Estimates, from a fitted model

# ML-estimated energy gap [electron volts]; ML-estimated compression modulus [GPa]; ML-estimated dielectric constant ε_∞; ML-estimated thermal conductivity λ [W/m·K]
Cu2CsTeS6: 1.82 26.7 6.2 0.77
KSi5BO12: 7.62 74 2.3 2.6
PtTlS3: 1.28 36.8 9 3.3
Ti0.9V0.1O2: 2.80 202 6.1 4.2
(NH4)2PbCl6: 3.85 16.4 3.1 0.75
Ga0.94Sb1.06Te0.15: 0.65 54 16 5.2
MgTi2V2O10: 2.56 108 4.4 2.9
BaSb3 (P-421m): 0.41 30.4 17 1.3
Cd0.02Ga0.98Te0.02As0.98: 1.35 73 11 17
GdB4Sb3O12: 3.94 66 3.6 1.9
OsAs0.96Ge0.04S (P21/c): 1.24 168 15 12
CdS4SnSr: 2.63 37.7 5.1 1.0
Tl2Se3: 1.08 22.2 11 0.54
Al0.9Ga0.1As (F-43m): 2.23 74 8 23
MgB4NiS8: 2.15 70 6.0 3.4
Ba6B2Br3N5: 3.00 38.7 3.8 1.6